Properties predicted by machine learning for materials that may not exist (not calculations):

ML-HSE06 predicts that a Vac_Ag center in Ag₂GeSe₂O [Cmc2₁] (remark: further charges may be stable) has a transition level above valence band (0/-1) of 0.14 eV.
ML-HSE06 gives a Mgᵢ center in MgMnTe₂ [P1̄] (remark: further charges may be stable) a transition level above valence band (0/-1) of 2.28 eV.
ML-HSE06 predicts that a H_P center in Cd(H₂PO₂)₂ [P1] (remark: further charges may be stable) has a transition level above valence band (0/-1) of 3.55 eV.
ML-HSE06 gives a Fe_Al center in CdAlSbS [R3m] (remark: further charges may be stable) a transition level above valence band (0/-1) of 0.42 eV.
ML-DD-RSH-CAM gives a C_As center in InAsS₄ [I4̄] (remark: further charges may be stable) a transition level above valence band (0/-1) of 1.46 eV.
ML-HSE06 gives a Ge_P center in ZnSiAsP [I2₁2₁2₁] (remark: further charges may be stable) a transition level above valence band (0/-1) of 0.57 eV.
ML-HSE06 gives an As_S center in Zn₂P₂S₆ [C2/m] (remark: further charges may be stable) a transition level above valence band (0/-1) of 1.26 eV.
ML-r2SCAN with HSE06 band edges predicts that a Vac_Mg center in Li₂MgSi [P4̄3m] (remark: further charges may be stable) has a transition level above valence band (0/-1) of 0.00 eV.
ML-DD-RSH-CAM predicts that Fe on Ga's site in AgGaS2 [I-42d] (remark: further charges may be stable) has a transition level above valence band (0/-1) of 1.33 eV.
ML-HSE06 gives a Ge_Sb center in Li₄TaSb₃O₁₂ [R3] (remark: further charges may be stable) a transition level above valence band (0/-1) of 1.13 eV.
ML-HSE06 predicts that a N_O center in PbBi₂O₄ [P4̄] (remark: further charges may be stable) has a transition level above valence band (0/-1) of 0.93 eV.
ML-r2SCAN with HSE06 band edges gives a Zn_Ge center in Na₂ZnGeS₄ [Pmn2₁] (remark: further charges may be stable) a transition level above valence band (0/-1) of 1.30 eV.